Formula & Symmetry & Theory & Result \\
\hline
CoGaSeS & I2$_{1}$2$_{1}$2$_{1}$ & ML-r2SCAN & high-frequency dielectric constant 9 \\
Li6O(PO4)F & F-43m & ML-HSE06 & high-frequency dielectric constant 2.4 \\
Bi2TiO5 & P4mm & ML-HSE06 & high-frequency dielectric constant 5.2 \\
Rb2NaWF6 & Fm-3m & ML-r2SCAN+U and HSE06 & high-frequency dielectric constant 2.2 \\
RhMnF4 & P21/c & ML-r2SCAN and HSE06 & high-frequency dielectric constant 3.1 \\
Sr4As2O & I4/mmm & ML-HSE06 & high-frequency dielectric constant 6.5 \\
BaBeZnS$_{3}$ & Imma & ML-r2SCAN & high-frequency dielectric constant 5.1 \\
Ba$_{8}$HfSn$_{2}$S$_{13}$ & Pnma & ML-r2SCAN and r2SCAN+rVV10 & high-frequency dielectric constant 5.4 \\
AgAuS$_{2}$ & P2$_{1}$/c & ML-r2SCAN & electronic contribution to the dielectric constant from r2SCAN 12 \\
Cs$_{4}$Ta$_{2}$S$_{11}$ & Pca2$_{1}$ & ML-HSE06 & high-frequency dielectric constant 4.0 \\
CdCu$_{3}$Br$_{6}$Cl$_{2}$ & P$\bar{3}$m1 & ML-r2SCAN and r2SCAN+rVV10 & high-frequency dielectric constant 4.6 \\
CsPbVSe$_{4}$ & P2$_{1}$/c & ML-r2SCAN & high-frequency dielectric constant 6.3 \\
Ca$_{3}$Pb$_{2}$O$_{5}$ & Immm & ML-HSE06, on the structure from r2SCAN & high-frequency dielectric constant 5.3 \\
HgV$_{2}$(P$_{2}$O$_{7}$)$_{2}$ & P$\bar{1}$ & ML-HSE06 & high-frequency dielectric constant 3.0 \\
Sr$_{8}$La$_{3}$Sc$_{4}$BO$_{20}$ & C2/c & ML-HSE06 & high-frequency dielectric constant 3.6 \\
NaSr$_{3}$TaO$_{6}$ & R$\bar{3}$c & ML-r2SCAN & high-frequency dielectric constant 3.6 \\